- C14H14IF3O2 (P-1): ML-r2SCAN+rVV10 mean electron mass 7 electron masses
- B6AsP5 (C2): ML-HSE06 with spin-orbit coupling where it matters, over all directions mean electron mass 0.4 electron masses
- monoclinic BiF$_{12}$Sb$_{2}$ (#14): ML-r2SCAN+rVV10 mean electron mass 2.0 electron masses
- Cu2ZnSiS4 (P21/m): ML-r2SCAN+rVV10 mean electron mass 0.3 electron masses
- triclinic As$_{4}$CsH$_{3}$O$_{12}$ (#1): ML-DFT (r2SCAN) mean electron mass 0.6 electron masses
- monoclinic Cl$_{6}$NaRbTh (#5): ML-r2SCAN+rVV10 mean electron mass 38 electron masses
- Ca3NpMoP2O12 (I-4m2): ML-r2SCAN+U mean electron mass 17 electron masses
- hexagonal AlGd$_{3}$S$_{7}$V (#173): ML-r2SCAN+rVV10, without spin-orbit coupling, over all directions mean electron mass 7 electron masses
- monoclinic Al$_{4}$Ga$_{8}$In$_{3}$Sb$_{15}$ (#9): ML-r2SCAN+rVV10 mean electron mass 0.09 electron masses
- tetragonal BrI$_{5}$K$_{2}$Ta (#107): ML-r2SCAN+rVV10 mean electron mass 1.1 electron masses
- Cs9 Gd1 Ge6 I23 S2 Sc1 (Pmm2, orthorhombic): ML-r2SCAN+rVV10 mean electron mass 1.5 electron masses
- orthorhombic GaH$_{6}$Li$_{3}$ (#65): ML-DFT (r2SCAN) mean electron mass 0.5 electron masses
- monoclinic CaCl$_{4}$F$_{4}$Na$_{4}$Sr (#4): ML-DFT (r2SCAN) mean electron mass 0.5 electron masses
- triclinic I$_{6}$NaPb$_{2}$Tl (#1): ML-r2SCAN+rVV10 mean electron mass 0.6 electron masses
- monoclinic BaGaHoO$_{4}$ (#8): ML-DFT (r2SCAN) mean electron mass 0.5 electron masses
- orthorhombic GaB$_{13}$H$_{10}$C$_{3}$N$_{2}$ (#19): ML-r2SCAN+rVV10 mean electron mass 4 electron masses